At the ML-r2SCAN+rVV10 level, Br2CuH4N8O6Ti4 [P21/c, no. 14] shows a density of states effective mass for electrons of 11 m₀.